Formula	Space group	Method	Plasma energy ħω_p [eV]
Hf9ScN12	P2/m	ML-r²SCAN	3.67
Fe2InMnU3Si8	Pm	ML-r²SCAN	1.47
IrPt3	P4/nmm	ML-r²SCAN	6.90
Ga8InY7Gd7Ca	Imm2	ML-r²SCAN	1.61